## orthorhombic DyGa2Pd in #63
ML-r²SCAN results
bulk over shear modulus: 2.03

## monoclinic KS8Sc5 in #12
ML-r²SCAN shifted to the HSE06 gap results
birefringence at long wavelengths: 0.107

## KSi9N15 in P4/nmm
ML-r²SCAN results
isochoric specific heat at 298 K: 0.701 J/(g K)

## Zr2AlGe in Amm2
ML-r²SCAN results
Debye temperature: 437 K